About these data: all values are estimated by a machine-learned model of the named method and are neither calculated nor measured. Some random noise has been added.

The defect binding energy (pair and separate parts all uncharged, positive means bound) that surrogate HSE06 assigns to one Mn atom adsorbed on the sheet trapped at the V_W defect in monolayer WS2 is 6.13 eV.
For the film-substrate work of separation (including relaxation, with the impurity remaining on the surface where it is more stable) for the Tl(0001)/baddeleyite-type ZrO2(-111) stack with 3.0 atoms/nm² of Zr between the layers (remark: not checked against measurements), the surrogate r2SCAN value is about 0.76 J/m².
For Ni(001)/fluorite-type SrF2(111) with P impurities at 8.3e14 cm⁻² between film and substrate (remark: this method failed a lab check: a work of adhesion's change between two substrates), we find the surrogate r2SCAN+rVV10 relaxed work of separation to be about 0.4 J/m2.
Checked the surrogate r2SCAN segregation energy (dopant energy at the best interface site minus that inside the semiconductor) for the Ge_Si substitutional defect at the boundary between Si(110) and a film of Ni2Ge (remark: an idealized interface) and got about -0.1 eV.
For the defect-defect binding energy for a pair of adjacent defects in monolayer WSe2 comprising one S atom adsorbed on the sheet and the Mn-on-W substitution (remark: all defects neutral), the surrogate HSE06 value is 1.2 eV.
The surrogate r2SCAN functional places the segregation energy (minimum dopant energy over interface sites minus its energy within the semiconductor) for a single Pd interstitial at the Ge(001) face beneath a layer of PdIn (remark: an idealized interface) at about -1.7 eV.
The value we adopt for the surrogate HSE06 total binding energy (fully separated minus clustered, neutral charge states throughout) of the vacancy-centred AlGe3V cluster in Si is 2.9 eV.
The surrogate HSE06 result for the neutral binding energy (referenced to the two isolated neutral defects, positive if pairing is favoured) of an extra Mn atom between lattice sites immediately neighbouring a single Al interstitial in CeO2 (Fm-3m) is 0.4 eV.
Question: For a vacancy with two Al and one S on neighbouring lattice sites in silicon, what is the total complex binding energy (summed formation energies of the neutral constituents minus that of the neutral cluster) in surrogate HSE06? Answer: 5.0 eV.
Next is the Zn(0001)/Ti-ended Ti2AlC(0001) (211 MAX structure) boundary decorated with 8.9e14 atoms/cm² of Cl (remark: not checked against measurements), where surrogate r2SCAN puts the work of separation after relaxation at 0.1 J/m².
System: the Na(110)/fluorite-type SrF2(111) boundary decorated with S impurities at 1.3e15 cm⁻² (remark: not checked against measurements); functional: surrogate r2SCAN; film-substrate work of separation (including relaxation, with the impurity remaining on the surface where it is more stable): 0.5 J/m².
System: the first-neighbour pair formed by a single Cu atom replacing In and N at a site normally held by O in bixbyite In2O3; functional: surrogate HSE06; pair binding strength (energy by which the neutral pair lies below its separate neutral constituents): 0.6 eV.
The surrogate r2SCAN result for the interfacial dopant segregation energy of Se on the Si sublattice at the plane of contact between YGe (CrB type) and Si(001) (remark: an idealized interface) is -2.6 eV.
